# Neural-network predictions for known or invented materials (not simulated directly)

We ran ML-DFT (r2SCAN) on Ti2Ga3B2 in Cmmm, #65 and found that its formation energy is -0.57 eV/atom. When Cmcm BaPd(010) on Fddd Sc2S3(001) is calculated with ML-r2SCAN+rVV10 (remark: this method failed a lab check), the interface separation energy is 1.03 J/m^2. When LaMnS4 in C2/c, #15 is calculated with ML-DFT (r2SCAN), the formation energy is -1.34 eV/atom. We ran ML-r2SCAN+rVV10 on ThS3 (2L) (remark: this method failed a lab check) and found that its separation work is 0.279 J/m^2. When CaCrF5 in P21/c, #14 is calculated with ML-hybrid DFT (HSE06), the predicted VBM–CBM gap is 5.22 eV. We ran ML-r2SCAN+rVV10 with HSE06 band edges on Fd-3m Si(111) covered by P63mc BeO(11-20), fit 2 and found that its valence band offset E_v(BeO) − E_v(Si) is -4.87 eV. We ran ML-r2SCAN+U on Ba15TaNb2Ni12O45 in P42/mmc and found that its formation energy is -2.21 eV/atom. When Co-B-Nb glass (7 at.% B and 3 at.% Nb, balance Co) is calculated with ML-DFT (r2SCAN) (remark: a learned potential made the glass), the formation energy per atom (E_form) is 0.09 eV/atom. We ran ML-DFT (r2SCAN) on Rh2Ge on a β-Ga2O3(100) substrate and found that its interface energy per unit area is 1.83 J/m^2. We ran ML-r2SCAN+rVV10 with HSE06 band edges on CuPd(110) on top of CaWO4(001) (scheelite structure) and found that its electron injection barrier is 1.49 eV. We ran ML-DFT (r2SCAN) on a largely disordered W3V/a-ZrO2 stack (remark: a learned potential made the glass) and found that its unrelaxed work of separation is 3.42 J/m^2. When F-43m BeSe(110) covered by P63mc CdS(10-10) is calculated with ML-r2SCAN+rVV10 with HSE06 band edges, the valence band offset E_v(CdS) − E_v(BeSe) is -0.44 eV. When PbU2O5 in P21/c, #14 is calculated with ML-DFT (r2SCAN), the shear elastic modulus is 41.4 GPa. We ran ML-DFT (r2SCAN) on a neutral copper vacancy (VCu) in CuPtSe4 in P2/m, #10 (Cu-rich growth conditions) and found that its defect formation enthalpy ΔH_f is 1.17 eV. We ran ML-r2SCAN+U on the (001) surface of GeV2O6 in C2/c and found that its valence band maximum below the vacuum level is 6.19 eV. When the (121) face of YBiGeO5 in Pbca, #61 is calculated with ML-DFT (r2SCAN), the valence band maximum below the vacuum level is 6.37 eV. We ran ML-hybrid DFT (HSE06) on Ra3MoO6 in I4/m, #87 and found that its predicted VBM–CBM gap is 3.26 eV. When P-43m Cu3TaTe4(100) with a C2/m Zn2V2O7(111) overlayer is calculated with ML-r2SCAN+rVV10 (remark: this method failed a lab check), the interface separation energy is 0.54 J/m^2. When ZrMnO3 in R-3, #148 is calculated with ML-r2SCAN+rVV10 (remark: without LO-TO splitting), the maximum zone-center phonon frequency (no LO-TO splitting) is 653 cm-1. We ran ML-r2SCAN+rVV10 on the (011) face of sodium cyanate in Pnma, #62 and found that its valence band maximum below the vacuum level is 6.09 eV. We ran ML-r2SCAN+rVV10 with HSE06 band edges on the Pnnm CuSe2(010)/F-43m ZnTe(110) contact, fit 2 (remark: this method failed a lab check) and found that its electron injection barrier is 1.68 eV. We ran ML-r2SCANh on Ba3Al2O5Te in P213, #198 (remark: without LO-TO splitting) and found that its maximum zone-center phonon frequency (no LO-TO splitting) is 873 cm-1. We ran ML-HSE06 with spin–orbit coupling on InP/In0.75Al0.25As0.125P0.875 (substrate: InP(001)) (remark: this method failed a lab check) and found that its valence band offset E_v(InP) − E_v(In0.75Al0.25As0.125P0.875) is 0.00 eV. When Ga0.8125In0.1875As/Al0.25Ga0.75As0.5625Sb0.4375 (substrate: Ge(110)) is calculated with ML-HSE06 with spin–orbit coupling (remark: this method failed a lab check), the conduction band offset E_c(Al0.25Ga0.75As0.5625Sb0.4375) − E_c(In0.1875Ga0.8125As) is 0.28 eV.